These calculated values have been blurred a little, so none is exact

crystal; space group; system; method; remark; result
Hf1 O2; Pca2_1; Al_Hf-Sr_Hf complex; approximate HSE06; the host may rearrange around Al_Hf–Sr_Hf(-1); binding energy (positive if they attract) (Al_Hf(-1) + Sr_Hf(0) → Al_Hf–Sr_Hf(-1)) 1.02 eV
alpha-Al2O3; -; V_O-H_i complex; approximate HSE06; -; binding energy (positive if they attract) (v_O(+2) + H_i(+1) → v_O–H_i(+3)) 0.15 eV